According to ML-r2SCAN with spin–orbit coupling, K2Cs4SbAs (P-6m2, No. 187) has a r2SCAN gap with the coupling of 0.37 eV.

According to ML-r2SCAN with spin–orbit coupling, Co6C13O12S2 (Cc, No. 9) has a r2SCAN gap with the coupling of 1.89 eV.

At the ML-r2SCAN with spin–orbit coupling level, RbS2 (I-42d) shows a r2SCAN gap with the coupling of 2.28 eV.

According to ML-r2SCAN with spin–orbit coupling, AgCoRb2Cl6 (P-3m1, No. 164) has a r2SCAN gap with the coupling of 0.91 eV.

At the ML-r2SCAN with spin–orbit coupling level, Sn3In2Cd3La6Rb6Te24 (P-1, No. 2) shows a r2SCAN gap with the coupling of 1.10 eV.

At the ML-r2SCAN with spin–orbit coupling level, C15H17BrN2O (P-1, No. 2) shows a r2SCAN gap with the coupling of 3.02 eV.

According to ML-r2SCAN with spin–orbit coupling, Al2Ho2TeSeS4 (P4/nbm, No. 125) (remark: 4f levels left out) has a r2SCAN gap with the coupling of 1.81 eV.

According to ML-r2SCAN with spin–orbit coupling, Sr3Te2Se (I4/mmm, No. 139) has a r2SCAN gap with the coupling of 1.92 eV.

According to ML-r2SCAN with spin–orbit coupling, Ag4H14I2N2Pd (P2_1/c, No. 14) has a r2SCAN gap with the coupling of 1.60 eV.

At the ML-r2SCAN with spin–orbit coupling level, Na2N2O4 (P21/c) shows a r2SCAN gap with the coupling of 3.10 eV.

At the ML-r2SCAN with spin–orbit coupling level, barium tetrafluoroborate (Pnn2, No. 34) shows a r2SCAN gap with the coupling of 8.42 eV.

According to ML-r2SCAN with spin–orbit coupling, Sn3HfO5 (P2_1/c, No. 14) has a r2SCAN gap with the coupling of 1.70 eV.